{"compound": "WCu₂Ga", "space_group": "P6₃/mmc, hexagonal", "method": "ML-r²SCAN", "product of electrical resistivity ρ and carrier mean free path λ [×10⁻¹⁶ Ω m²]": 13}